Surrogate-model predictions

surrogate HSE06 run on bixbyite In2O3 (Ia-3, no. 206), Al dopant on an In site adjacent to a P dopant on an O site (Al_In–P_O) (remark: shallow levels aren't counted) finished: (−/+) transition level above the valence band = 2.36 eV